Surrogate-model predictions

With estimated r2SCAN+rVV10, we obtain for ZnSnAs2 (110) [I-42d] covered by PbTiO3 (100) [P4mm] a work of interfacial separation of 0.72 J/m².